Properties predicted by machine learning for materials that may not exist (not simulated directly):

| Crystal | Symmetry | Case | Functional | Remark | Result |
|---|---|---|---|---|---|
| FeBe₃₉YB₂₂ | P4/mcc | - | ML-r2SCAN, quasi-harmonic to first order | - | mean linear thermal expansion at 300 K by r2SCAN 8.8 10⁻⁶/K |
| Zr₀.₁₄Te₀.₅₆Se₀.₃ glass | - | - | ML-r2SCAN+rVV10 | a learned potential made the glass | formation energy -0.26 eV/atom |
| Re₄UTh | F-43m | (111) face | an ML model of the study of adsorption in HSE06 (starting from r2SCAN's structures) | - | adsorption energy of CO by HSE06 -2.84 eV |
| Ca₅Si₃/Ge(110) Schottky contact | - | - | ML-r2SCAN with HSE06 band edges | this method failed a lab check | electron barrier 0.63 eV |
| La6TeO12 | R-3 | neutral O vacancy, O-rich | ML-r²SCAN | - | formation energy 3.25 eV |
| Cr | Im-3m | single zirconium impurity atom | ML-r²SCAN | - | heat of solution from its element 1.79 eV |
| Nb₂Ta₂C₃S₂ | R3m | (01-18) face | ML-GGA-PBEsol | - | work function 4.27 eV |
| ScHf₇YC₆N | I-43m | (110) face | an ML model of the study of adsorption in HSE06+D4 (starting from r2SCAN's structures) | - | adsorption energy of HCOO by HSE06+D4 -3.88 eV |